{"formula": "triclinic NaLi2HfNbGe3O12", "sg": "No. 1", "xc": "ML-HSE06", "static dielectric constant": 13.7}
{"formula": "monoclinic CaScO(PO4)", "sg": "No. 15", "xc": "ML-r2SCAN+U and HSE06", "static dielectric constant": 15.8}